Estimated by a model fitted to DFT

| Formula | Symmetry | System | Theory | Remark | Result |
|---|---|---|---|---|---|
| monoclinic ZrO2 | - | Ba on Zr's site next to Sc on Zr's site | ML-HSE06 | shallow levels aren't counted | -1/-3 level, VBM-referenced 2.02 eV |
| wurtzite ZnO | - | Ta on Zn's site next to interstitial Cr | ML-HSE06 | - | reaction energy gain for Ta_Zn(+1) + Cr_i(0) → Ta_Zn–Cr_i(+1) 0.66 eV |
| anatase TiO2 | I41/amd | Sn on Ti's site next to interstitial Ti | estimated HSE06 | shallow levels aren't counted | transition level above valence band (+4/+3) 3.04 eV |
| cassiterite (SnO2) | - | Cr_i defect as a nearest neighbour of substitutional Sc on the Sn site | ML-predicted HSE06 | shallow levels aren't counted | +2/+1 charge-state transition energy above the VBM 1.97 eV |
| ZnTe | - | interstitial He, q = 0, zinc-blende | surrogate r2SCAN | - | migration barrier 0.67 eV |
| α-Al2O3 | - | F on O's site next to interstitial Cu | estimated HSE06 | - | binding energy evaluated at mid-gap -0.23 eV |
| 4H-SiC | P63mc | Pd_C-Cr_i pair | surrogate HSE06 | - | neutral complex dissociation energy 2.51 eV |
| HfZrO4 | Pc | C on the Zr sublattice immediately neighbouring interstitial Fe, an ordered alloy | ML-predicted HSE06 | - | binding energy of the pair in charge state -6 1.68 eV |
| β-Si3N4 | P63/m | Si_N-Sn_Si pair | ML-estimated HSE06 | shallow levels aren't counted | ε(-1/-3) measured down from the conduction band edge 0.79 eV |
| CdTe | F-43m | interstitial helium diffusion, zinc-blende, charge 0 | ML-predicted r2SCAN | - | migration barrier 0.59 eV |
| bixbyite In2O3 | Ia-3 | complex of the S_O substitutional defect and Si occupying one In site at nearest-neighbour separation | estimated HSE06 | - | binding energy (positive if they attract) (Fermi level at the host's own trapped hole's level) -0.03 eV |
| alpha-quartz SiO2 | - | 1NN complex of substitutional Sb on the Si site with the Ca_Si substitutional defect | ML-HSE06 | - | binding energy of the -1 complex 2.16 eV |
| β-Ga2O3 | C2/m | Cd_Ga-Mo_Ga pair | surrogate HSE06 | - | binding energy, neutral complex from neutral partners 2.73 eV |
| Y3Al5O12 | - | interstitially diffusing Mo in the +3 charge state, garnet | surrogate HSE06 | - | rate-limiting migration barrier 1.52 eV |
| wurtzite AlN | - | Mg on Al's site next to Sc on Al's site | ML-HSE06 | - | binding energy for Mg_Al(0) + Sc_Al(0) → Mg_Al–Sc_Al(0) 0.04 eV |
| GaP | - | Sb on the Ga site paired with a Ga vacancy, q = -1, zinc-blende | ML-estimated r2SCAN | - | rate-limiting migration barrier 2.36 eV |
| cubic Sc2O3 | - | single Zr atom replacing Sc with the Cu_Sc substitutional defect as its nearest neighbour | ML-predicted HSE06 | shallow levels aren't counted | E(0/-1) − E_VBM 2.7 eV |
| orthorhombic Si2N2O | - | complex of an extra Cu atom between lattice sites and Si at a site normally held by O at nearest-neighbour separation | ML-estimated HSE06 | shallow levels aren't counted | thermodynamic charge transition level (+2/+1) from the valence band 0.69 eV |
| wurtzite GaN | - | 1NN complex of Ag on the Ga sublattice with As on the N sublattice | surrogate HSE06 | shallow levels aren't counted | ε(0/-1) above the valence band maximum 1.39 eV |
| CaF2 | Fm-3m | 1NN complex of the Na interstitial with substitutional Ta on the Ca site | estimated HSE06 | - | fixed-charge binding energy (q = +4) -0.82 eV |
| silicon | - | nearest-neighbour pair of one N atom in an interstitial position and an interstitial Na atom | ML-estimated HSE06 | - | binding energy for E_F pinned at the conduction band's bottom 1.2 eV |
| monoclinic HfO2 | P21/c | Ba on Hf's site next to Mo on Hf's site | ML-estimated HSE06 | shallow levels aren't counted | (+2/+1) level measured from the valence band maximum 0.87 eV |
| C-type Y2O3 | - | Cl_O-Co_i complex | surrogate HSE06 | shallow levels aren't counted | E(+2/+1) − E_VBM 3.92 eV |
| bulk 2H-MoS2 | - | extra Fe atom between lattice sites and the Mo vacancy side by side | surrogate HSE06 | shallow levels aren't counted | +1/0 level, VBM-referenced 0.14 eV |
| CoSi2 | Fm-3m | Cr on the Co site paired with a Co vacancy, fluorite-type | surrogate r2SCAN | - | migration barrier 2.57 eV |
| hafnon, HfSiO4 | - | C_O-V_O pair [+2] | surrogate HSE06 | - | hopping barrier for long-range diffusion 2.29 eV |
| zinc-blende SiGe | No. 216 | vanadium-on-Ge substitution complexed with a N interstitial, ordered alloy structure | surrogate HSE06 | shallow levels aren't counted | transition level above valence band (0/-1) 1 eV |
| hexagonal La2O3 | - | As substituting for O adjacent to the Ga-on-La substitution | ML-predicted HSE06 | shallow levels aren't counted | +7/+5 level, VBM-referenced 0.9 eV |
| CuAu-I ordered InGaAs2 | - | substitutional P on the As sublattice paired with a C_i interstitial, an ordered alloy | surrogate HSE06 | - | pair binding energy (P_As(0) + C_i(0) → P_As–C_i(0)) 0.56 eV |
| InP | - | Ge_int [+4], zinc-blende | surrogate r2SCAN | - | migration energy 1.95 eV |
| SnO | P4/nmm | migration of interstitial Mo, tetragonal, charge +2 | ML-predicted HSE06 | - | migration barrier 1.12 eV |
| hexagonal BN | - | Fe_B-Ta_B pair | ML-estimated HSE06 | - | binding energy (positive if they attract) (Fe_B(0) + Ta_B(+2) → Fe_B–Ta_B(+2)) 0.69 eV |